Task: estimate the ML-r²SCAN result for Pd₃Fe₁₄Al₉Zr₄La₃ (R3̄m).
Answer: bulk modulus K 109 GPa

Task: estimate the ML-r²SCAN result for AgRhO3 (R-3).
Answer: bulk modulus K 124 GPa

Task: estimate the ML-r²SCAN result for Sn₂Ca₅Sb₂P₄ (Pbam).
Answer: bulk modulus K 45.3 GPa

Task: estimate the ML-r²SCAN result for ZnAg₄SnSb₆Pd₄Rh₈ (Cm).
Answer: bulk modulus K 145 GPa